Estimated by a model fitted to DFT

Q: What does ML-predicted r2SCAN+rVV10 give for IrSi(010) on a CaMg2N2(0001) substrate (remark: this method failed a lab check: work of separation)?
A: The work of separation is 1.67 J/m2.

Task: estimate the ML-predicted r2SCAN+rVV10 result for ScB2(10−11) (aluminium diboride type) with a Pd(111) overlayer (remark: this method has passed no lab check, and failed one on pairs that react).
Answer: work of separation 3.94 J/m2

Task: estimate the ML-predicted r2SCAN+rVV10 result for BaPd(010) on a Cu2CdSnTe4(001) substrate (remark: this method failed a lab check: work of separation).
Answer: work of separation 1.67 J/m2

Task: estimate the ML-predicted r2SCAN+rVV10 result for CuPd(110) on Mo2C(111) (ζ-Fe2N structure) (remark: this method has passed no lab check, and failed one on pairs that react).
Answer: work of separation 3.53 J/m2

Task: estimate the ML-predicted r2SCAN+rVV10 result for Nd2O2Se(01-11) on a ZnSiN2(100) substrate.
Answer: work of separation 1.53 J/m2

Q: What does ML-predicted r2SCAN+rVV10 give for Sn-terminated CaSnO3(010) (orthorhombic perovskite type) with a Zn(0001) overlayer (remark: this method failed a lab check: a work of adhesion's change between two substrates)?
A: The work of separation is 1.12 J/m2.

Q: What does ML-predicted r2SCAN+rVV10 give for NdPdBi(100) on a Zn3Mo2O9(10-2) substrate?
A: The work of separation is 1.19 J/m2.

Task: estimate the ML-predicted r2SCAN+rVV10 result for R32 Ni3Se2(01-12) on Pm-3m NiAl(110).
Answer: work of separation 1.59 J/m2

Task: estimate the ML-predicted r2SCAN+rVV10 result for Pd(001) on LiYF4(112) (scheelite structure) (remark: this method failed a lab check: a work of adhesion's change between two substrates).
Answer: work of separation 0.54 J/m2

Q: What does ML-predicted r2SCAN+rVV10 give for CoSi(100) on a NbAs(001) substrate?
A: The work of separation is 4.17 J/m2.

Task: estimate the ML-predicted r2SCAN+rVV10 result for I4/mmm TaNi2(112) on P42/mnm GeO2(100) (remark: this method failed a lab check: work of separation).
Answer: work of separation 2.68 J/m2

Task: estimate the ML-predicted r2SCAN+rVV10 result for Pt3Ge(101) on a PtSe2(0001) substrate.
Answer: work of separation 1.16 J/m2

Task: estimate the ML-predicted r2SCAN+rVV10 result for Tm(0001) on a PdSb2(111) substrate.
Answer: work of separation 3.33 J/m2

Task: estimate the ML-predicted r2SCAN+rVV10 result for YGe(001) on a Ba2ZnN2(101) substrate (remark: this method failed a lab check: work of separation).
Answer: work of separation 1.05 J/m2

Q: What does ML-predicted r2SCAN+rVV10 give for Pd(110) on a CuAlSe2(110) substrate (remark: this method failed a lab check: work of separation)?
A: The work of separation is 2.1 J/m2.

Task: estimate the ML-predicted r2SCAN+rVV10 result for LaNi2(100) on a Pd3Sn(100) substrate.
Answer: work of separation 3.31 J/m2

Q: What does ML-predicted r2SCAN+rVV10 give for Zr3AlN(021) on a K2PtCl4(001) substrate (remark: this method failed a lab check: work of separation)?
A: The work of separation is 1.43 J/m2.

Task: estimate the ML-predicted r2SCAN+rVV10 result for BaZnOS(001) on a BiCuS2(001) substrate.
Answer: work of separation 0.67 J/m2

Task: estimate the ML-predicted r2SCAN+rVV10 result for Pt(001) on V-ended SrVO3(001) (cubic perovskite structure) (remark: this method has passed no lab check, and failed one on pairs that react).
Answer: work of separation 1.67 J/m2

Q: What does ML-predicted r2SCAN+rVV10 give for MoSi2(001) on a LiO(10-10) substrate (remark: this method failed a lab check: work of separation)?
A: The work of separation is 0.69 J/m2.

Q: What does ML-predicted r2SCAN+rVV10 give for Mg3Sb2(0001) on a BiOCl(001) substrate?
A: The work of separation is 0.47 J/m2.

Q: What does ML-predicted r2SCAN+rVV10 give for P63/mmc Ta4AlC3(0001) on C2/m Ni3Sn4(001)?
A: The work of separation is 3.52 J/m2.

Task: estimate the ML-predicted r2SCAN+rVV10 result for RhSi(100) on a Nb3S4(10-10) substrate.
Answer: work of separation 1.78 J/m2

Task: estimate the ML-predicted r2SCAN+rVV10 result for NdPt2(100) on a Nb3Sn(111) substrate.
Answer: work of separation 3.61 J/m2